Task: estimate the ML-DFT-HSE06 result for a-Si$_{27.5}$Al$_{11.8}$O$_{37.1}$N$_{23.7}$ (remark: a learned potential made the glass).
Answer: predicted gap with tail states 4.58 eV

Task: estimate the ML-r²SCAN+D3 result for amorphous germanium-selenium (35 at.% Ge and 65 at.% Se) (remark: a learned potential made the glass).
Answer: predicted gap without tail states 1.61 eV

Task: estimate the ML-DFT-r2SCAN result for amorphous Si80Ti13La7 oxynitride with 39% N (remark: a learned potential made the glass).
Answer: predicted gap with tail states 2.01 eV

Q: What does ML-DFT-r2SCAN give for a-Si$_{20.6}$Ta$_{10.4}$Ti$_{2.7}$O$_{53.7}$N$_{12.6}$ (remark: a learned potential made the glass)?
A: The predicted gap with tail states is 2.47 eV.

Q: What does ML-DFT-r2SCAN give for a-Si$_{24.6}$Y$_{13.8}$O$_{45}$N$_{16.6}$ (remark: a learned potential made the glass)?
A: The predicted gap with tail states is 3.69 eV.

Q: What does ML-DFT-HSE06 give for a-Si$_{28.5}$Ta$_{5.2}$Al$_{3.3}$O$_{39.1}$N$_{23.9}$ (remark: a learned potential made the glass)?
A: The predicted gap with tail states is 3.46 eV.

Task: estimate the ML-DFT-HSE06 result for a-Si$_{16.8}$La$_{14.4}$Mg$_6$Ti$_{2.8}$O$_{46.2}$N$_{13.8}$ (remark: a learned potential made the glass).
Answer: predicted gap with tail states 3.87 eV

Q: What does ML-DFT-r2SCAN give for a-Si$_{19}$Mg$_{13.2}$La$_{6.6}$O$_{61.2}$ (remark: a learned potential made the glass)?
A: The predicted gap with tail states is 4.39 eV.

Q: What does ML-DFT-r2SCAN give for a-Si$_{24.1}$Ta$_{5.6}$Y$_{3.3}$O$_{67.1}$ (remark: a learned potential made the glass)?
A: The predicted gap with tail states is 4.14 eV.

Q: What does ML-DFT-r2SCAN give for a-Si$_{21.3}$Al$_{18.9}$O$_{37.7}$N$_{22.1}$ (remark: a learned potential made the glass)?
A: The predicted gap with tail states is 3.48 eV.

Task: estimate the ML-DFT-HSE06 result for amorphous Si85La15 oxide (remark: a learned potential made the glass).
Answer: predicted gap with tail states 5.90 eV

Q: What does ML-DFT-r2SCAN give for a-Y$_{19.7}$Si$_{9.1}$La$_8$Ti$_{1.1}$O$_{62}$ (remark: a learned potential made the glass)?
A: The predicted gap with tail states is 4.01 eV.

Q: What does ML-DFT-HSE06 give for amorphous As22Si3Se68S7 (remark: a learned potential made the glass)?
A: The predicted gap without tail states is 2.25 eV.

Task: estimate the ML-DFT-HSE06 result for amorphous germanium-silicon-tellurium-selenium (25 at.% Ge, 10 at.% Si, 15 at.% Te and 50 at.% Se) (remark: a learned potential made the glass).
Answer: predicted gap without tail states 1.94 eV

Task: estimate the ML-DFT-r2SCAN result for a-Si$_{17.5}$Y$_{17.2}$Ta$_{2.6}$O$_{53.3}$N$_{9.4}$ (remark: a learned potential made the glass).
Answer: predicted gap with tail states 3.63 eV

Q: What does ML-DFT-HSE06 give for amorphous germanium-antimony-tellurium-selenium (15 at.% Ge, 11 at.% Sb, 68 at.% Te and 6 at.% Se) (remark: a learned potential made the glass)?
A: The predicted gap without tail states is 1.26 eV.

Q: What does ML-DFT-HSE06 give for a-Y$_{26}$Si$_{11.7}$O$_{62.3}$ (remark: a learned potential made the glass)?
A: The predicted gap with tail states is 5.40 eV.

Task: estimate the ML-DFT-HSE06 result for amorphous As54Mg38Ti8 oxide (remark: a learned potential made the glass).
Answer: predicted gap with tail states 4.54 eV

Q: What does ML-DFT-r2SCAN give for a-Si$_{29.6}$Mg$_{3.5}$Bi$_{1.7}$O$_{65.2}$ (remark: a learned potential made the glass)?
A: The predicted gap with tail states is 4.06 eV.

Q: What does ML-DFT-HSE06 give for amorphous silicon-antimony-selenium (34 at.% Si, 5 at.% Sb and 61 at.% Se) (remark: a learned potential made the glass)?
A: The predicted gap without tail states is 2.72 eV.

Task: estimate the ML-DFT-HSE06 result for a-Mg$_{28.8}$Sc$_{18.4}$Sr$_{2.5}$O$_{33.2}$N$_{17.1}$ (remark: a learned potential made the glass).
Answer: predicted gap with tail states 3.22 eV

Task: estimate the ML-DFT-r2SCAN result for a-Si$_{24.9}$Al$_{6.3}$Y$_{3.9}$O$_{65}$ (remark: a learned potential made the glass).
Answer: predicted gap with tail states 4.77 eV

Q: What does ML-DFT-HSE06 give for amorphous germanium-arsenic-antimony-tellurium-selenium (20 at.% Ge, 31 at.% As, 13 at.% Sb, 28 at.% Te and 8 at.% Se) (remark: a learned potential made the glass)?
A: The predicted gap without tail states is 1.40 eV.

Q: What does ML-DFT-r2SCAN give for amorphous Ti66Si34 oxide (remark: a learned potential made the glass)?
A: The predicted gap with tail states is 2.98 eV.

Task: estimate the ML-DFT-HSE06 result for a-Si$_{24.8}$Sr$_{9.6}$La$_{2.6}$O$_{63}$ (remark: a learned potential made the glass).
Answer: predicted gap with tail states 5.54 eV

Q: What does ML-r²SCAN+D3 give for amorphous Sb30S63Te7 (remark: a learned potential made the glass)?
A: The predicted gap without tail states is 1.29 eV.

Task: estimate the ML-DFT-r2SCAN result for a-Si$_{31.8}$Ta$_{1.3}$O$_{66.9}$ (remark: a learned potential made the glass).
Answer: predicted gap with tail states 4.99 eV

Q: What does ML-DFT-r2SCAN give for amorphous silicon magnesium titanium oxide (Mg/(Si+Mg+Ti) = 0.06, Ti/(Si+Mg+Ti) = 0.05) (remark: a learned potential made the glass)?
A: The predicted gap with tail states is 3.54 eV.

Task: estimate the ML-r²SCAN+D3 result for amorphous germanium-arsenic-sulfur (23 at.% Ge, 11 at.% As and 66 at.% S) (remark: a learned potential made the glass).
Answer: predicted gap without tail states 2.35 eV

Q: What does ML-DFT-r2SCAN give for amorphous Si42Ba34Al16Ti8 oxide (remark: a learned potential made the glass)?
A: The predicted gap with tail states is 3.66 eV.

Q: What does ML-DFT-r2SCAN give for amorphous S95Ti5 oxynitride with 14% N (remark: a learned potential made the glass)?
A: The predicted gap with tail states is 2.57 eV.

Q: What does ML-DFT-HSE06 give for a-Al$_{26.8}$Sc$_{9.4}$Si$_{1.6}$Ti$_{1.6}$O$_{60.6}$ (remark: a learned potential made the glass)?
A: The predicted gap with tail states is 4.81 eV.